Approximate values from a learned model (not first-principles results):

Calculations on a film of Zn(0001) on SiC(10−10) (4H type) with ML-r²SCAN+rVV10 with HSE06 band edges yield a Schottky barrier Φn of 1.6 eV.
With ML-r²SCAN+rVV10 with HSE06 band edges, we obtain for a film of Pd(001) on rock salt-structured CaO(110) a Schottky barrier Φn of 2.8 eV.
Calculations on a film of TiN(001) on rock salt-structured KBr(001) with ML-r²SCAN+rVV10 with HSE06 band edges yield a Schottky barrier Φn of 1.4 eV.
Calculations on Ag(001) on K-ended KMgF3(001) (cubic perovskite structure) with ML-r²SCAN+rVV10 with HSE06 band edges yield a Schottky barrier Φn of 5.3 eV.
Calculations on a film of NiAl(110) on lithiophosphate-structured Li3PO4(010) with ML-r²SCAN+rVV10 with HSE06 band edges yield a Schottky barrier Φn of 4.2 eV.
Calculations on a film of CuAu(101) on wurtzite-structured GaN(10−10) with ML-r²SCAN+rVV10 with HSE06 band edges yield a Schottky barrier Φn of 1.6 eV.
Calculations on a film of W(110) on scheelite-structured SrMoO4(001) with ML-r²SCAN+rVV10 with HSE06 band edges yield a Schottky barrier Φn of 0.8 eV.
With ML-r²SCAN+rVV10 with HSE06 band edges, we obtain for a film of Sn(100) on orthorhombic perovskite-structured NaTaO3(001) a Schottky barrier Φn of 0.1 eV.
Calculations on Ir(001) on LaInO3(001) (orthorhombic perovskite structure) with ML-r²SCAN+rVV10 with HSE06 band edges yield a Schottky barrier Φn of 1.8 eV.
Calculations on a film of Os(0001) on GeO2(0001) (quartz type) with ML-r²SCAN+rVV10 with HSE06 band edges yield a Schottky barrier Φn of 0.9 eV.
Calculations on a film of Ir(001) on wurtzite-structured GaN(11−20) with ML-r²SCAN+rVV10 with HSE06 band edges yield a Schottky barrier Φn of 1.5 eV.
With ML-r²SCAN+rVV10 with HSE06 band edges, we obtain for Pb(001) on NaCl(110) (rock salt structure) a Schottky barrier Φn of 2.8 eV.
With ML-r²SCAN+rVV10 with HSE06 band edges, we obtain for a film of TiAl(101) on X1 oxyorthosilicate-structured La2SiO5(−101) a Schottky barrier Φn of 2.0 eV.
Calculations on Pd(111) on Sc2O3(110) (bixbyite structure) with ML-r²SCAN+rVV10 with HSE06 band edges yield a Schottky barrier Φn of 3.0 eV.
Calculations on a film of Zn(0001) on fluorite-structured ThO2(110) with ML-r²SCAN+rVV10 with HSE06 band edges yield a Schottky barrier Φn of 2.8 eV.
With ML-r²SCAN+rVV10 with HSE06 band edges, we obtain for a film of W(110) on scheelite-structured PbWO4(001) a Schottky barrier Φn of 1.5 eV.
Calculations on a film of Al3Sc(111) on rutile-structured MgF2(100) with ML-r²SCAN+rVV10 with HSE06 band edges yield a Schottky barrier Φn of 2.3 eV.
With ML-r²SCAN+rVV10 with HSE06 band edges, we obtain for a film of Pb(111) on rock salt-structured NaF(001) a Schottky barrier Φn of 3.9 eV.
Calculations on a film of Co(0001) on scheelite-structured CaMoO4(001) with ML-r²SCAN+rVV10 with HSE06 band edges yield a Schottky barrier Φn of 0.7 eV.
With ML-r²SCAN+rVV10 with HSE06 band edges, we obtain for a film of Ir(111) on wurtzite-structured GaN(11−20) a Schottky barrier Φn of 1.5 eV.
With ML-r²SCAN+rVV10 with HSE06 band edges, we obtain for Ni(111) on SnO2-ended BaSnO3(001) (cubic perovskite structure) a Schottky barrier Φn of 0.0 eV.
Calculations on a film of Ir(001) on Ca-ended orthorhombic perovskite-structured CaTiO3(010) with ML-r²SCAN+rVV10 with HSE06 band edges yield a Schottky barrier Φn of 1.2 eV.
With ML-r²SCAN+rVV10 with HSE06 band edges, we obtain for a film of Fe(110) on BN(0001) (layered boron nitride type) a Schottky barrier Φn of 2.7 eV.
With ML-r²SCAN+rVV10 with HSE06 band edges, we obtain for Na(110) on MgO(001) (rock salt structure) a Schottky barrier Φn of 2.5 eV.